A fitted model's guesses for real and hypothetical materials

According to ML-RPBE, triclinic C₁₀H₄O₄Pb(11̄0) in P1̄, No. 2 has a RPBE adsorption energy of OH of 1.39 eV.
According to ML-r²SCAN+rVV10, a-As₄₇Ge₂₅Se₂₈ (remark: a learned potential made the glass) has an E of 29.1 GPa.
At the ML-DFT-r2SCAN level, rhombohedral CaZnGa₂AlAs₃S₂(0001) in R3m, No. 160 shows an ionization potential (IP) of 4.98 eV.
At the ML-DFT-r2SCAN level, the (0001) surface of Ca6Be7CoSi7Ru in P63/mcm shows a vacuum work function of 2.60 eV.